Estimated by a model fitted to DFT

According to ML-r2SCAN+rVV10, the Ir(111)–orthorhombic perovskite-structured LaGaO3(100) interface (remark: this method failed a lab check: a work of adhesion's change between two substrates) has an interfacial cleavage energy of 1.5 J/m2.
At the ML-r2SCAN+rVV10 level, Fd-3m YIr2(100) on Pm-3m HoHg(100) shows a work of separation (WoS) of 3.9 J/m2.
At the ML-r2SCAN+rVV10 level, the Ce(111)–Sr-terminated cubic perovskite-structured SrVO3(001) interface (remark: this method has passed no lab check, and failed one on pairs that react) shows an interfacial cleavage energy of 1.5 J/m2.
At the ML-r2SCAN+rVV10 level, hexagonal MgB2(10-11) with a tetragonal Hf3Si2(110) overlayer shows a work of separation (WoS) of 4 J/m2.